Properties predicted by machine learning for known or invented materials.

Ca(001) on ZnGa2O4(001) (spinel structure) | ML-r²SCAN+rVV10 with HSE06 band edges | electron barrier: -0.1 eV
MgSiN2(100) with an Os(0001) overlayer | ML-r²SCAN+rVV10 with HSE06 band edges | electron barrier: 3.3 eV
rutile-structured TiO2(110) with a Cu(111) overlayer | ML-r²SCAN+rVV10 with HSE06 band edges | electron barrier: 0.5 eV
LaGaO3(010) with a Sn(100) overlayer | ML-r²SCAN+rVV10 with HSE06 band edges | electron barrier: 2.5 eV
YAlO3(100) with a RuAl(110) overlayer | ML-r²SCAN+rVV10 with HSE06 band edges | electron barrier: 3.3 eV
LaPO4(010) with a CoAl(110) overlayer | ML-r²SCAN+rVV10 with HSE06 band edges | electron barrier: 3.5 eV
CaWO4(001) with a Ta(110) overlayer | ML-r²SCAN+rVV10 with HSE06 band edges | electron barrier: 1.2 eV
BaO-terminated BaSnO3(001) with a Co(0001) overlayer | ML-r²SCAN+rVV10 with HSE06 band edges | electron barrier: -0.4 eV
CuAu(101) on AlPO4(10−12) (berlinite structure) | ML-r²SCAN+rVV10 with HSE06 band edges | electron barrier: 3.2 eV
Ga(010) on Y2Si2O7(111) (thortveitite structure) | ML-r²SCAN+rVV10 with HSE06 band edges | electron barrier: 2.4 eV
Sc2O3(110) with an Ag(001) overlayer | ML-r²SCAN+rVV10 with HSE06 band edges | electron barrier: 2.4 eV
SrSnO3(001) with an Ir(111) overlayer | ML-r²SCAN+rVV10 with HSE06 band edges | electron barrier: 0.7 eV
Ta(110) on AlPO4(10−12) (berlinite structure) | ML-r²SCAN+rVV10 with HSE06 band edges | electron barrier: 2.8 eV
Si2N2O(110) with a W(110) overlayer | ML-r²SCAN+rVV10 with HSE06 band edges | electron barrier: 3.8 eV
Ru(0001) on NaTaO3(120) (orthorhombic perovskite structure) | ML-r²SCAN+rVV10 with HSE06 band edges | electron barrier: 0.5 eV
BaO-terminated BaSnO3(001) with a Na(110) overlayer | ML-r²SCAN+rVV10 with HSE06 band edges | electron barrier: -0.6 eV
Cr(110) on GaPO4(01−12) (berlinite structure) | ML-r²SCAN+rVV10 with HSE06 band edges | electron barrier: 2.5 eV
MgCO3(10−14) with a V(110) overlayer | ML-r²SCAN+rVV10 with HSE06 band edges | electron barrier: 2.2 eV
MgAl2O4(001) with an Au(111) overlayer | ML-r²SCAN+rVV10 with HSE06 band edges | electron barrier: 4.0 eV
Rh(001) on Al2SiO5(101) (andalusite structure) | ML-r²SCAN+rVV10 with HSE06 band edges | electron barrier: 3.2 eV
polar orthorhombic hafnia-structured HfO2(110) with a Fe(110) overlayer | ML-r²SCAN+rVV10 with HSE06 band edges | electron barrier: 2.4 eV
MgAl2O4(001) with a Bi(0001) overlayer | ML-r²SCAN+rVV10 with HSE06 band edges | electron barrier: 3.5 eV
α-silicon nitride-structured Si3N4(10−10) with a Ce(111) overlayer | ML-r²SCAN+rVV10 with HSE06 band edges | electron barrier: 3.3 eV
Ru(0001) on Li3PO4(110) (lithiophosphate structure) | ML-r²SCAN+rVV10 with HSE06 band edges | electron barrier: 4.6 eV
KCl(001) with a Ca(111) overlayer | ML-r²SCAN+rVV10 with HSE06 band edges | electron barrier: 1.1 eV
KCl(110) with a Ru(0001) overlayer | ML-r²SCAN+rVV10 with HSE06 band edges | electron barrier: 2.5 eV
ZnWO4(010) with a Mg(0001) overlayer | ML-r²SCAN+rVV10 with HSE06 band edges | electron barrier: 0.3 eV
Hf-terminated SrHfO3(010) with a Bi(0001) overlayer | ML-r²SCAN+rVV10 with HSE06 band edges | electron barrier: 3.1 eV
bixbyite-structured In2O3(110) with an Ir(001) overlayer | ML-r²SCAN+rVV10 with HSE06 band edges | electron barrier: 0.0 eV
tetragonal zirconia-structured ZrO2(101) with a Mo(110) overlayer | ML-r²SCAN+rVV10 with HSE06 band edges | electron barrier: 1.5 eV
LiCl(110) with a Ga(010) overlayer | ML-r²SCAN+rVV10 with HSE06 band edges | electron barrier: 4.0 eV
Cu(001) on SiO2(100) (rutile structure) | ML-r²SCAN+rVV10 with HSE06 band edges | electron barrier: 2.3 eV